Surrogate-model predictions

Calculations on cubic SrO(100)/cubic NaBr(110) with ML-r2SCAN+rVV10 yield a work of interfacial separation of 0.37 J/m^2.

Calculations on Fm-3m ZrN(100) on P6/mmm LaZn5(0001) with ML-r2SCAN+rVV10 yield a work of interfacial separation of 1.78 J/m^2.

With ML-r2SCAN+rVV10, we obtain for antifluorite Li2O(111)/cubic BP(111)B a work of interfacial separation of 1.31 J/m^2.

Calculations on orthorhombic Rb2Se3(010)/cubic MgS(100) with ML-r2SCAN+rVV10 yield a work of interfacial separation of 0.3 J/m^2.